Task: estimate the ML-r²SCAN result for Sc8Ti5Nb5V8 (space group R-3m).
Answer: shear modulus G 30 GPa

Q: What does an ML model of the study of a defect (r²SCAN+rVV10, against HSE06's band edges) give for the H interstitial in orthorhombic LuYS<sub>3</sub> (space group Cmcm, No. 63) (remark: further charges may be stable)?
A: The E<sub>f</sub>(defect) at E<sub>F</sub> = (E<sub>V</sub> + E<sub>C</sub>)/2 for the most favorable chemical potentials is 0.9 eV.

Task: estimate the ML-r²SCAN result for a (112) slab of tetragonal V<sub>2</sub>Si (space group I4/mcm, No. 140).
Answer: OH adsorption energy (r2SCAN) -2.2 eV

Q: What does ML-DD-RSH-CAM give for a substitutional N impurity at the O site in orthorhombic MgSe<sub>2</sub>O<sub>5</sub> (space group Pbcn, No. 60) (remark: further charges may be stable)?
A: The (+/0) thermodynamic transition level above the valence band edge is 1.2 eV.

Q: What does ML-r²SCAN+D3 give for glassy Ge<sub>0.16</sub>Si<sub>0.19</sub>As<sub>0.12</sub>Se<sub>0.08</sub>S<sub>0.45</sub> (remark: a learned potential made the glass)?
A: The ΔE<sub>f</sub> is -0.4 eV/atom.

Q: What does ML-r²SCAN with HSE06 band edges give for a F vacancy in orthorhombic CsU<sub>2</sub>O<sub>4</sub>F<sub>5</sub> (space group Cmcm, No. 63) (in the growth that favours it most) (remark: further charges may be stable)?
A: The formation energy with the Fermi level at midgap is -0.2 eV.

Task: estimate the ML-r²SCAN with HSE06 band edges result for AlGaAs<sub>2</sub> (110) contacted by Sc<sub>3</sub>CoC<sub>4</sub> (remark: this method failed a lab check).
Answer: E<sub>c</sub> − E<sub>F</sub> at the interface 0.7 eV

Task: estimate the ML-HSE06 + spin-orbit coupling result for the GaSb/Al<sub>0.5</sub>In<sub>0.5</sub>As interface, pseudomorphic on GaAs(001) (remark: this method failed a lab check).
Answer: CBO (In<sub>0.5</sub>Al<sub>0.5</sub>As relative to GaSb) -0.1 eV